Learned estimates of DFT results for known or invented materials.

## YAl3(BO3)4 (space group R32), Be on B's site, in the growth that favours it most
ML-r2SCAN with HSE06 band edges results
remark: further charges may be stable
formation energy with the Fermi level at midgap: 0.20 eV

## Cd4SeS3 (space group Pmn21), Si on Se's site
an ML model of the study of a defect (r2SCAN+rVV10, against HSE06's band edges) results
remark: further charges may be stable
mid-gap defect formation energy in the most favourable chemical-potential limit: 2.90 eV

## AlTaO4 (space group P2/c), Al vacancy, in the growth that favours it most
ML-r2SCAN with HSE06 band edges results
remark: further charges may be stable
formation energy with the Fermi level at midgap: 2.36 eV

## ScGaTe3 (space group Cmc21), interstitial Ga, in the growth that favours it most
ML-r2SCAN+rVV10 with HSE06 band edges results
remark: further charges may be stable
formation energy with the Fermi level at midgap: 1.27 eV